Rough figures, taken from calculations and perturbed at random.

Based on approximate r²SCAN+rVV10 with HSE06 band edges, the valence band offset E_v(HfS2) − E_v(CdBr2) for a vertical CdBr2/HfS2 heterostructure of monolayers (remark: this method failed a lab check: barrier for holes) is estimated at 1.4 eV.
Our approximate HSE06 estimate of the complex binding energy for neutral pair from neutral constituents (positive means attraction) for Al on La's site next to Al on La's site in hexagonal La2O3 (P-3m1) is 0.2 eV.
The minimum segregation energy obtained with approximate r2SCAN for Ti in the Rh matrix (T = 400 K) is about 0.01 eV.
The approximate r2SCAN ΔE relative to the closest pair (lowest found, q = -2, d = 4.9 Å) for S on P's site next to a vacancy of In in zinc-blende InP (F-43m) (remark: S_P–v_In can rearrange into a lower defect) is 0.74 eV.
The two-dimensional migration barrier ΔE_m in the (0 1 0) plane (upper limit) for silver diffusing interstitially in polar orthorhombic HfO2 (+1 charge state), according to approximate r2SCAN, is about 1.2 eV.
